Approximate values from a learned model for materials that may not exist

| formula | space group | case | method | result |
|---|---|---|---|---|
| Ba1 In2 O6 Pt1 | P21/c | - | ML-r2SCAN+rVV10 with independent particles and HSE06's gap | constringence 21.0 |
| ordered Rb0.5Na0.5AgI2 | P2/m | - | ML-r2SCAN with spin–orbit coupling | SOC-induced valence-band spin splitting 0.00 meV |
| Ba3 Mg1 N4 Ti1 | Pnna | at 300 K | ML-DFT-r2SCAN | median heat-carrier speed 2.18 km/s |
| Ge2H4AgN3S2 | P21/c | - | ML-r2SCAN with spin–orbit coupling | k-linear conduction-band spin-splitting coefficient 0.0000 eV Å |
| Np1 O6 Sb2 | C2/m | - | ML-r2SCAN+rVV10 shifted to the HSE06 gap | constringence 12.7 |
| Cu1 Se4 Tl1 | P21/c | - | ML-r2SCAN+rVV10 shifted to the HSE06 gap | real part of the complex refractive index at 589 nm 3.63 |
| Co2 N1 Ni1 Pd1 | P4/mmm | - | ML-DFT-r2SCAN | stiffness matrix element C11 360 GPa |
| La2YC2 | P4/mbm | - | ML-r2SCAN+rVV10 | estimated Eg (with SOC) 0.00 eV |
| Sc6NiBi2 | P-62m | - | ML-DFT-r2SCAN | Im ε_inter at ħω = 1.5 eV 17.7 |
| Au1 Ca1 Cu1 In9 | P6/mmm | - | ML-DFT-r2SCAN | incompressibility K 50 GPa |
| Ni3CoRh12 | P4/mmm | - | ML-DFT-r2SCAN | C_abs/V of a small sphere in water (700–1350 nm) 1.86 μm²/μm³ |
| Zr3MnNi8As6 | P-4m2 | - | ML-DFT-r2SCAN | energy of the lowest non-ferromagnetic order relative to the ferromagnetic state -6 meV per magnetic atom |
| Ni3(PO4)2 | Cmce | - | ML-r2SCAN+U | paramagnetic Curie temperature θp -10 K |
| B2 Cl3 O6 Pu3 | P63/m | - | ML-r2SCAN+U | magnetization 0.722 T |
| Sc2TiCo3Re3Rh2 | P3m1 | - | ML-DFT-r2SCAN | Fermi-surface rms average of vF 2.28 ×10⁵ m/s |
| MgCu2NiAu2 | Cmcm | - | ML-DFT-r2SCAN | TD 275 K |